Predictions of a model fitted to DFT for real and hypothetical materials

- CdGeP2 [I-42d], Ge on P's site: ML-r2SCAN with HSE06 band edges (remark: further charges may be stable) transition level above valence band (0/-1) 0.64 eV
- Ruddlesden–Popper Sr2FeO3F, (1 0 0) face, from the bulk band edges: ML-HSE ionization potential 4.67 eV
- Cs3P3O6N3H3·H2O [C2]: ML-r²SCAN electron effective mass 0.50 m_e
- Al1 Cs6 Sb4 Tl1 [Amm2], temperature: 300: ML-r²SCAN mean lattice thermal conductivity with one isotope of each element at 300 K by the Boltzmann equation in r2SCAN 0.249 W/(m K)
- Rh8 Sc1 [I4/mmm]: ML-r²SCAN bulk modulus 240 GPa
- As4 Ga1 Sc3 [P-43m], point defect As(Ga), Δμ at the growth limit of lowest defect ΔH_f: ML-r2SCAN+rVV10 with HSE06 band edges (remark: further charges may be stable) formation energy with Fermi level in mid gap 1.28 eV
- MgBeSn2As4 [I-4], Ca on Be's site: ML-r2SCAN+rVV10 with HSE06 band edges (remark: further charges may be stable) transition level above valence band (0/-1) 1.59 eV
- β-AlxIn1−xGaO3 (x = 0.5)/β-(AlxGa1−x)2O3 (x = 0.375) heterojunction on β-Ga2O3(−201): an ML model of a dielectric-dependent hybrid with spin–orbit coupling (remark: this method failed a lab check) hole barrier from the first layer into the second 0.51 eV
- VReN4H4 [Pmma]: ML-r2SCAN+rVV10 predicted band gap 0.88 eV
- FrNaMgTe2 [I-4m2]: ML-r2SCAN+rVV10 predicted band gap 2.54 eV
- Ge39As18Sb10Te33 glass (at.%): an ML model of a learned potential density 5.35 g/cm³
- Ca5 Fe5 Se13 [P3]: ML-PBEsol+U electronic permittivity 9.6
- EuSi2 on top of Si(001), with Al segregated at the interface: ML-r²SCAN interface energy 1.08 J/m²
- Hf [P63/mmc], dilute Rh solute: ML-r²SCAN heat of solution from its element -0.20 eV
- Hf1 O6 V1 Y1 [P212121]: ML-HSE (remark: without LO-TO splitting) highest zone-center phonon 867 cm-1
- Fe3 Mn1 O16 P4 [Pmn21], point defect F(O), Δμ at the growth limit of lowest defect ΔH_f: ML-r2SCAN with HSE06 band edges (remark: further charges may be stable) formation energy with Fermi level in mid gap 0.10 eV
- Ag1 Rb2 Sb2 Ti1 [P1]: ML-r2SCAN+rVV10 hole mass 6.8 m_e
- SrLa4O2N3 [R-3m]: ML-r²SCAN formation energy -2.20 eV/atom
- Ga1 Ru3 [Pm-3n]: ML-r²SCAN bulk modulus 263 GPa
- As4 Si1 Sn1 Zn2 [I-4], single Si ↔ Sn site swap, charge: 0: ML-r²SCAN energy to exchange two nearby atoms 0.04 eV
- calcium metatantalate [Pbcn]: ML-r²SCAN mean linear thermal expansion at 300 K 6.6 ppm/K
- (Ta2O5)0.374(K2O)0.296(HfO2)0.261(Al2O3)0.07 glass: ML-r2SCAN+rVV10 (remark: a learned potential made the glass) density 6.21 g/cm³
- NiGe on top of ZnSe(110): ML-r²SCAN interface energy 1.36 J/m²
- Se8 Tb6 Th1 [Cmcm]: ML-HSE (remark: 4f levels left out) predicted band gap 0.00 eV